Properties predicted by machine learning for possibly hypothetical materials (not calculations).

We ran an ML model of a dielectric-dependent hybrid + SOC on the LaAl₀.₇₅Lu₀.₂₅O₃–Sr₀.₅Pb₀.₅Sn₀.₅Ti₀.₅O₃ heterointerface on Sr₀.₅Pb₀.₅Hf₀.₅Sn₀.₅O₃(001) (remark: this method failed a lab check) and found that its valence band lineup (LaAl₀.₇₅Lu₀.₂₅O₃ measured from Sr₀.₅Pb₀.₅Sn₀.₅Ti₀.₅O₃) is -0.39 eV.
When CaHf0.25Sn0.75O3/KTa0.75Nb0.25O3 on BaSnO3(001) is calculated with an ML model of a dielectric-dependent hybrid + SOC (remark: this method failed a lab check), the valence band lineup (CaHf₀.₂₅Sn₀.₇₅O₃ measured from KTa₀.₇₅Nb₀.₂₅O₃) is -0.65 eV.